ML estimates (not simulated directly)

Al₀.₄₃₇₅Ga₀.₅₆₂₅P₀.₈₁₂₅Sb₀.₁₈₇₅/Ge₁₋ₓSnₓ (x = 0.0625) heterostructure, (001) orientation, at the in-plane lattice constant of GaAs by ML-HSE06+SOC (remark: this method failed a lab check) => band offset CBM(second layer) − CBM(first layer) -0.05 eV
chalcopyrite zinc tin antimonide, Ga-for-Sb substitution (Ga_Sb) by ML-r2SCAN+rVV10 with HSE06 band edges (remark: further charges may be stable) => transition level ε(-/0) measured from the VBM 0.05 eV